These calculated values have been blurred a little, so none is exact

approximate r2SCAN run on Si3N4, Ag in interstitial configuration in charge state 0, β-phase, unpaired electrons: 1 finished: activation energy for migration (along [0 0 1]) = 0.04 eV
approximate r2SCAN run on SiO2 (P3221), Br migration by the interstitial mechanism, α-quartz, charge -1 (remark: The lowest form's or the saddle's largest moves, in the smaller cell and then in HSE06, add up to over 0.8 Å, so HSE06's value is less sure) finished: migration enthalpy (along [0 0 1]) = 0.06 eV
approximate r2SCAN run on BAs (F-43m), cobalt migration by the interstitial mechanism, zinc-blende, charge +1, unpaired electrons: 2 finished: migration barrier (in all three dimensions) = 2.01 eV
approximate r2SCAN run on AlN (P63mc), Mg migration by the vacancy mechanism, wurtzite, on Al's site, paired with a vacancy of Al, charge -4 (remark: The guest and the vacancy have formal charges of one sign, so they may repel, and be kept together only by the definition) finished: migration energy (within the (0 0 1) plane) = 2.46 eV